The following values are all machine-learning estimates of the named functional's results, rather than calculations or measurements. Some random noise has been added.

For the Mg(0001)/rock salt-type ZrC(001) junction incorporating 7.4e14 atoms/cm² of H (remark: this method has passed no lab check, and failed one on pairs that react), the estimated r2SCAN+rVV10 relaxed film-substrate work of separation is 1.1 J m⁻².
Density functional theory with estimated r2SCAN puts the relaxed work of adhesion for the Y(0001)/δ-MoN-type MoN(10-10) stack with N at an areal density of 7.8 nm^-2 between the layers (remark: not checked against measurements) at about 0.8 J m⁻².
Next is the CuPd(110)/Sr-terminated cubic perovskite-type SrVO3(001) junction incorporating a sheet density of 2.7e14 N atoms per cm² (remark: this method has passed no lab check, and failed one on pairs that react), where estimated r2SCAN+rVV10 puts the relaxed work of separation (impurity left on the energetically preferred surface) at 1.54 J m⁻².
[estimated r2SCAN] The segregation energy (best interface site versus semiconductor bulk, negative values favour pile-up) for an interface between Er3Si5 and Si(110) containing an interstitial Cr atom (remark: an idealized interface) is about -2.3 eV.
The short answer is that the estimated HSE06 binding energy (> 0 is attractive) for neutral defects for a complex of a Ge monovacancy and vanadium in an interstitial position in zinc-blende Si0.5Ge0.5 (alloy in an ordered configuration) is 2.8 eV.
Modelling Ni_Ge–Ti_i in α-Ge with estimated HSE06, one finds that the binding energy for neutral pair from neutral constituents (energy released on pairing) is 1.99 eV.
Modelling a layer of CuAu(101) on a substrate of rock salt-type TaC(001) with 0.92 ML of Cr sandwiched between them (remark: this method has passed no lab check, and failed one on pairs that react) with estimated r2SCAN+rVV10, one finds that the film-substrate work of separation (including relaxation, with the impurity remaining on the surface where it is more stable) is about 3.8 J m⁻².
The table lists the estimated HSE06 pair binding energy (neutral pair from neutral constituents, positive = bound) for a nearest-neighbor V_{Se}–Mg_{W} pair in 2H-tungsten diselenide (P6₃/mmc) as 1.00 eV.
With the estimated r2SCAN functional, the relaxed interfacial work of separation for an overlayer of Au(111) on wolframite-type MgWO4(010) with an amount of O equivalent to 2/3 ML at the buried interface (remark: not checked against measurements) works out to about 0.1 J m⁻².
The estimated HSE06 number for the association energy (neutral pair from neutral constituents, energy released on pairing) of a pair made of Co at an interstitial site and Na at an interstitial site (Coᵢ–Naᵢ) in cadmium(II) telluride is 1.2 eV.
According to estimated r2SCAN+rVV10, the separation energy per unit area (after relaxation, impurity kept on the side that minimizes the energy) for a film of Ce(111) on α-MoB-type MoB(110) with a sheet density of 4.0e14 B atoms per cm² at the interface (remark: this method has passed no lab check, and failed one on pairs that react) equals 3.9 J m⁻².
For the Tl(0001)/ζ-Fe2N-type W2C(111) interface with Mg at a dose of 1.4e15 cm^-2 (remark: this method has passed no lab check, and failed one on pairs that react), we find the estimated r2SCAN+rVV10 film-substrate work of separation (including relaxation, with the impurity remaining on the surface where it is more stable) to be 1.6 J m⁻².
The predicted relaxed film-substrate work of separation for an interface holding Cl at 12.4 atoms per nm² between Co(0001) and ZrO2(001) (baddeleyite type) (remark: not checked against measurements), using estimated r2SCAN, is 0.20 J m⁻².
The predicted impurity-modified work of separation for Ga(010) on fluorite-type ThO2(110) with Mn at a dose of 5.4e14 cm^-2 between them (remark: this method failed a lab check: a work of adhesion's change between two substrates), using estimated r2SCAN+rVV10, is about 0.8 J m⁻².
